Within ML-r²SCAN+rVV10, glassy SbSeS (atomic ratio Sb:Se:S = 35:49:16) (remark: a learned potential made the glass) is found to have a density (d) of 4.89 g/cm3. Si2O (space group #194) was studied in ML-r²SCAN, where its plasma frequency equals 1.82 eV. Within ML-r²SCAN, NbPd2Au2 (space group #12) is found to have a G of 65 GPa. Within ML-r²SCAN, ZrTi2SnO8 (space group #2) is found to have an estimated energy band gap of 2.87 eV. Within ML-r²SCAN+rVV10, a (100)-oriented surface of Cs2Co2Te3 (space group #15) is found to have a VBM depth below vacuum of 2.88 eV. glassy Zr–Hf–Ca–Si–O (20.8 at.% Zr, 6.6 at.% Hf, 4.2 at.% Ca, 3.1 at.% Si and 65.3 at.% O) was studied in ML-r²SCAN (remark: a learned potential made the glass), where its static relative permittivity εr equals 19.5. Within ML-r²SCAN, glassy SiC0.371N0.242 (ρ = 2.368 g/cm³) (remark: a learned potential made the glass) is found to have a static relative permittivity εr of 14.0. glassy Ta–Ge–O (15.4 at.% Ta, 15.4 at.% Ge and 69.2 at.% O) was studied in ML-r²SCAN+rVV10 (remark: a learned potential made the glass), where its density (d) equals 5.76 g/cm3. Within ML-r²SCAN+rVV10, a neutral oxygen vacancy (V_O) in C10H12N2O (space group #2) (O-rich limit) is found to have an energy of formation of 3.01 eV. Within ML-HSE, C5H11CuSeO7S (space group #4) is found to have an estimated energy band gap of 3.80 eV. Within ML-HSE06 + SOC, Al0.0625Ga0.9375N/In0.25Ga0.75N on Al0.3125Ga0.6875N(10−10) (remark: this method failed a lab check) is found to have a CBO (In0.25Ga0.75N − Al0.0625Ga0.9375N) of -0.70 eV. A (211)-oriented surface of BiTiRu2 (space group #225) was studied in ML-r²SCAN, where its vacuum work function equals 3.97 eV.